None of the values below was calculated or measured; each is a machine-learned estimate of what the named method would yield. Some random noise has been added.

Result for the H interstitial placed at the Ta5Si3-on-Si(111) interface (remark: an idealized interface), surrogate r2SCAN level, interfacial dopant segregation energy: -1.2 eV.
Within surrogate r2SCAN, the interfacial segregation energy (energy at the preferred interface site, taking the semiconductor interior as zero) for an interstitial Zn atom at an interface site in the a-Ta0.7Ga0.3O2.2/Si(001) stack (remark: an idealized interface; a learned potential made the glass) comes to about -1.1 eV.
Property: energy of segregation (dopant at the optimal interface site minus dopant in the semiconductor); system: one Zn atom in place of a host Ge atom located at the Ge(001)/FeGe (FeSi type) boundary (remark: an idealized interface); surrogate r2SCAN value: about -1.04 eV.
The short answer is that the surrogate r2SCAN segregation energy for one Mo atom in an interstitial position where NiB (relaxed from COD 9008947) meets Si(110) (remark: an idealized interface) is -2.4 eV.
Modelling Mg at a site normally held by Si at the interface of Er on Si(110) (remark: an idealized interface) with surrogate r2SCAN, one finds that the segregation energy (minimum dopant energy over interface sites minus its energy within the semiconductor) is about -4.2 eV.
For substitutional Al on the Si site at the boundary between Si(111) and a film of Gd5Si3 (remark: an idealized interface), the surrogate r2SCAN best-site segregation energy (interface minus semiconductor interior) is about -1.0 eV.
According to surrogate r2SCAN, the segregation energy for NbAu2 on Si(001) with one Mn atom in an interstitial position at the interface (remark: an idealized interface) equals -1.87 eV.
With the surrogate r2SCAN functional, the interfacial segregation energy (energy at the preferred interface site, taking the semiconductor interior as zero) for the NiGe (MnP type)/SiGe(110) interface with a single Au interstitial (remark: an idealized interface) works out to -2.1 eV.
If you need the best-site segregation energy for F at an interstitial site at the plane of contact between Lu5Si3 and Si(001) (remark: an idealized interface), surrogate r2SCAN gives about -1.30 eV.
The surrogate r2SCAN data give the segregation energy (energy change on moving the dopant from inside the semiconductor to its most stable interface site) for a single Sn atom replacing Si placed at the Lu3Si5-on-Si(111) interface (remark: an idealized interface) as -0.2 eV.
For a system consisting of a single Pd interstitial in the interfacial region of IrSi/Si(110) (remark: an idealized interface), the surrogate r2SCAN segregation energy (energy change on moving the dopant from inside the semiconductor to its most stable interface site) is -1.63 eV.
We report the surrogate r2SCAN best-site segregation energy (interface minus semiconductor interior) for Sn on the Si sublattice placed at the Y3Ge5-on-Si(111) interface (remark: an idealized interface) as -0.4 eV.
Entry for As substituting for Si at the interface between Cu and Si(110) (remark: an idealized interface): surrogate r2SCAN segregation energy (dopant energy at the best interface site minus that inside the semiconductor) = about -0.4 eV.
Going by surrogate r2SCAN, the dopant segregation energy (best interface site relative to the semiconductor interior, negative if the interface is preferred) for an extra Cl atom between lattice sites at the interface that Ge(001) forms with PtGe2 (remark: an idealized interface) should be -1.4 eV.
In the case of substitutional S on the Si site at the interface that SiGe(001) forms with Lu (hcp) (remark: an idealized interface), the segregation energy from surrogate r2SCAN is -4.03 eV.
For an interface between a-HfSiO4 and Si(001) containing the Li interstitial (remark: an idealized interface; a learned potential made the glass), the surrogate r2SCAN solute segregation energy (energy with the dopant at its preferred interface site less that with it in the semiconductor) is -2.4 eV.
